Q: What does ML-DFT (r2SCAN) give for SrMg3O4 (Pm-3m)?
A: The electronic contribution to the dielectric constant is 3.5.